1. BaThF6 (space group Fm-3m): ML-r2SCAN cohesive energy E_c 5.85 eV per atom
2. triclinic Hf6Co2N (space group P-1): ML-r2SCAN cohesive energy E_c 6.45 eV per atom
3. rhombohedral Cs3Sb7 (space group R3): ML-r²SCAN+rVV10 cohesive energy E_c 2.55 eV per atom
4. cubic MgInTe7Pd27 (space group Pm-3m): ML-r2SCAN cohesive energy E_c 3.90 eV per atom
5. monoclinic MnRuIr3 (space group C2/m): ML-r2SCAN cohesive energy E_c 6.33 eV per atom
6. monoclinic MgTaO (space group P2_1/m): ML-r2SCAN cohesive energy E_c 5.95 eV per atom
7. monoclinic MgInAlAs2Te (space group Cc): ML-r²SCAN+rVV10 cohesive energy E_c 3.41 eV per atom
8. Pd3Ga (space group I4/mcm): ML-r2SCAN cohesive energy E_c 4.28 eV per atom
9. orthorhombic La5Sn2Mo (space group Pbam): ML-r2SCAN cohesive energy E_c 4.54 eV per atom
10. hexagonal CaCu6As4 (space group P-6): ML-r2SCAN cohesive energy E_c 3.55 eV per atom
11. orthorhombic Ba3Pt4In4 (space group Immm): ML-r2SCAN cohesive energy E_c 4.28 eV per atom
12. orthorhombic AlSnO2 (space group Immm): ML-r²SCAN+rVV10 cohesive energy E_c 5.56 eV per atom
13. cubic SrZn4Sn (space group F-43m): ML-r2SCAN cohesive energy E_c 1.89 eV per atom
14. tetragonal HfGa2FeNiIr3 (space group I4mm): ML-r2SCAN cohesive energy E_c 5.90 eV per atom
15. Ca2RhSe3F (space group Pca21): ML-r2SCAN cohesive energy E_c 4.56 eV per atom
16. monoclinic La2YGa6 (space group C2/m): ML-r2SCAN cohesive energy E_c 3.96 eV per atom
17. LiAu5Zn2 (space group Pbam): ML-r2SCAN cohesive energy E_c 2.95 eV per atom
18. rhombohedral Ni2PtSi4 (space group R-3m): ML-r2SCAN cohesive energy E_c 5.28 eV per atom
19. triclinic ReHg8As7N8 (space group P1): ML-r²SCAN+rVV10 cohesive energy E_c 2.72 eV per atom
20. triclinic LiTa2O4 (space group P-1): ML-r2SCAN cohesive energy E_c 6.79 eV per atom
21. triclinic ReCd8As7P8 (space group P1): ML-r²SCAN+rVV10 cohesive energy E_c 2.87 eV per atom
22. orthorhombic CoIr3 (space group Pmmn): ML-r2SCAN cohesive energy E_c 6.46 eV per atom
23. Ag2OsCl4F2 (space group C2/m): ML-r²SCAN+rVV10 cohesive energy E_c 3.43 eV per atom
24. rhombohedral Y8Si3AsTe4 (space group R-3m): ML-r²SCAN+rVV10 cohesive energy E_c 5.34 eV per atom